Ba2C [Pnma] by ML-DFT (r2SCAN) => vibrational free energy (298 K) -47 meV/atom
NaInHO2F [Pnma, No. 62] by ML-DFT (r2SCAN) => vibrational free energy (298 K) 69 meV/atom